# ML estimates for materials that may not exist (not first-principles results)

crystal & symmetry & system & functional & result \\
\hline
LaMnAsO & Pmc2₁, no. 26 & - & ML-DFT (r2SCAN) & log-log slope of magnetic moment versus volume 0.27 \\
ScNbO₄ (scandium niobate) & C2/c, no. 15 & T/K = 300 & ML-DFT (r2SCAN) & volumetric specific heat at constant volume 2.73 MJ/(m³ K) \\
IrLiCl₆ & C2, no. 5 & - & ML-hybrid DFT (HSE06) & estimated smallest valence-to-conduction band separation at the same k-point 1.01 eV \\
TaCrTbO₆ & P4₂nm, no. 102 & - & ML-r2SCAN+U & conduction-band effective mass along c 5.4 m₀ \\